orthorhombic KAs(001) grown on MgSc₂Se₄(110) [Fd3̄m] was studied in ML-r2SCAN+rVV10 with HSE06 band edges, where its valence-band offset (KAs minus MgSc₂Se₄) equals 1.67 eV.
Within an ML model of the study of adsorption in HSE06 (starting from r2SCAN's structures), Ti₂TaPd₃(110) (#65) is found to have a HSE06-calculated sulfur adsorption energy ΔE_S of -3.13 eV.
Within ML-vdW-DF3-opt2, AcIrI (#129) is found to have an enthalpy of formation of -0.91 eV atom⁻¹.
Ru(0001) on Ti2N(110) (anti-rutile structure) was studied in ML-r2SCAN+rVV10 (remark: this method failed a lab check), where its work of separation equals 4.14 J m⁻².